Estimates for ideal, clean interfaces

ML-estimated r2SCAN+rVV10 run on TiSi2(001) (Fddd)/Ba3V2O8(0001) stack (remark: this method failed a lab check: work of separation) finished: work of separation per unit area = 0.67 J m-2
ML-estimated r2SCAN+rVV10 run on ZrS(001)/Na(100) stack finished: work of separation per unit area = 0.5 J m-2
ML-estimated r2SCAN+rVV10 run on PrMg2(110)/PtGe2(101) stack finished: work of separation per unit area = 2.75 J m-2
ML-estimated r2SCAN+rVV10 run on Fm-3m NbN(100) on I-4 BAsO4(100) (remark: this method failed a lab check: work of separation) finished: work of separation per unit area = 1.07 J m-2
ML-estimated r2SCAN+rVV10 run on In4Te3(010)/Li3Sb(110) stack finished: work of separation per unit area = 0.51 J m-2
ML-estimated r2SCAN+rVV10 run on I-43d Y2C3(100) on I4/mmm Ba2SnO4(001) (remark: this method failed a lab check: work of separation) finished: work of separation per unit area = 1.08 J m-2
ML-estimated r2SCAN+rVV10 run on FePd(101)/Lu(0001) stack finished: work of separation per unit area = 3.72 J m-2
ML-estimated r2SCAN+rVV10 run on Sr2In2O5(100)/Sr3Sn2O7(100) stack finished: work of separation per unit area = 1.24 J m-2
ML-estimated r2SCAN+rVV10 run on Al(100)/ZrSi(010) stack finished: work of separation per unit area = 2.4 J m-2
ML-estimated r2SCAN+rVV10 run on Ce2N2Se(01-11)/NaInS2(10-14) stack finished: work of separation per unit area = 1.02 J m-2
ML-estimated r2SCAN+rVV10 run on LaMg3(100)/ScRh3(110) stack finished: work of separation per unit area = 3.87 J m-2
ML-estimated r2SCAN+rVV10 run on AlB2(10-11)/CrO2(110) stack finished: work of separation per unit area = 2.82 J m-2
ML-estimated r2SCAN+rVV10 run on Sr(10-10)/Pt2Si(112) stack finished: work of separation per unit area = 2.77 J m-2
ML-estimated r2SCAN+rVV10 run on Ac(111)/NbIr(110) stack finished: work of separation per unit area = 2.98 J m-2
ML-estimated r2SCAN+rVV10 run on CoAl(110)/Sb2O3(100) (valentinite type) (remark: this method failed a lab check: a work of adhesion's change between two substrates) finished: interface separation energy = 0.69 J m-2
ML-estimated r2SCAN+rVV10 run on ScB12(100)/Rh(100) stack finished: work of separation per unit area = 5.31 J m-2
ML-estimated r2SCAN+rVV10 run on P63/mmc Zn(0001) on Pm-3m Ni3Si(111) finished: work of separation per unit area = 2.88 J m-2
ML-estimated r2SCAN+rVV10 run on Ag(001)/MoB(112) (α-MoB type) (remark: this method has passed no lab check, and failed one on pairs that react) finished: interface separation energy = 2.32 J m-2
ML-estimated r2SCAN+rVV10 run on fcc Co(111)/Al(100) stack finished: work of separation per unit area = 3.75 J m-2
ML-estimated r2SCAN+rVV10 run on NbAs2(001)/Mg(10-10) stack finished: work of separation per unit area = 2.28 J m-2
ML-estimated r2SCAN+rVV10 run on SrSn2As2(0001)/LiGa(100) stack finished: work of separation per unit area = 0.66 J m-2
ML-estimated r2SCAN+rVV10 run on MgTe(11-20)/Cu2ZnSnS4(001) stack finished: work of separation per unit area = 0.82 J m-2
ML-estimated r2SCAN+rVV10 run on Ba3SnO(110)/HfC(100) stack finished: work of separation per unit area = 0.75 J m-2
ML-estimated r2SCAN+rVV10 run on Cu3Al(100)/V2MoO8(010) stack (remark: this method failed a lab check: work of separation) finished: work of separation per unit area = 1.79 J m-2